Predictions of a model fitted to DFT for materials that may not exist (not calculations):

* MgV2Sb3(001) surface in P-4m2: ML-DFT-r2SCAN surface energy γ 0.62 J m-2
* Al7Fe14Ni3Sn7Ir in P-6, (20-21) surface: ML-DFT-r2SCAN surface energy γ 1.42 J m-2
* LaLi6Sb3(10-17) surface in R-3m: ML-DFT-r2SCAN surface energy γ 0.54 J m-2
* SnCu2Zn2GeTe2Se8(101) surface in I-4: ML-r2SCAN+rVV10 surface energy γ 0.43 J m-2